Surrogate-model predictions:

## crystalline IrTa/a-Al$_2$O$_3$ stack
ML-r²SCAN results
remark: a learned potential made the glass
unrelaxed work of separation: 3.35 J/m²

## Rb$_2$Ag$_2$CrTe$_4$ (space group #21)
ML-HSE results
estimated band gap: 0.00 eV